crystal, symmetry, case, theory, defect formation energy [eV]
SnSr2SiO6, #225, "neutral O vacancy defect, at the O-rich extreme", ML-r²SCAN, 4.6
Pr3MoO9B, #173, "neutral Mo vacancy defect, at the Mo-rich extreme", ML-r²SCAN, 13.2
FeP, #198, "neutral Fe vacancy defect, at the Fe-rich extreme", ML-r²SCAN, 1.5
IrNiVSi, #216, "neutral Ir vacancy defect, at the Ir-rich extreme", ML-r²SCAN, 1.3
IrCaO4, #4, "neutral O vacancy defect, at the O-rich extreme", ML-r²SCAN, 1.5
FeMn3Ti2, #166, "neutral Fe vacancy defect, at the Fe-rich extreme", ML-r²SCAN, 2.5
CuPd3As8, #148, "neutral Cu vacancy defect, at the Cu-rich extreme", ML-r2SCAN+rVV10, 1.4
MgGa2Se2S2, R-3m, "neutral S vacancy, S-rich", ML-r2SCAN+rVV10, 2.6
ZnGa4Ag6B4W, #38, "neutral B vacancy defect, at the B-rich extreme", ML-r²SCAN, 1.6
AgScTe2, #113, "neutral Ag vacancy defect, at the Ag-rich extreme", ML-r2SCAN+rVV10, 0.2
Mg2LiSbP, #4, "neutral Sb vacancy defect, at the Sb-rich extreme", ML-r2SCAN+rVV10, 1.3
MoInO4, #65, "neutral In vacancy defect, at the In-rich extreme", ML-r2SCAN+U, 4.9